Estimates for ideal, clean interfaces

| Crystal | Method | Remark | W_sep [J m-2] |
|---|---|---|---|
| Pnma TlF3(010) on P-4m2 CdZnTe2(112) [zincblende (110)] | ML-r2SCAN+rVV10 | - | 0.9 |
| tetragonal YSi2(101) deposited on NiB(110) | ML-r2SCAN+rVV10 | - | 2.81 |
| Cr2AlC(0001) deposited on Pt3Si(110) | ML-r2SCAN+rVV10 | - | 4.96 |
| FeAl6(111) deposited on Nb2O5(001) | ML-r2SCAN+rVV10 | this method failed a lab check: work of separation | 1.41 |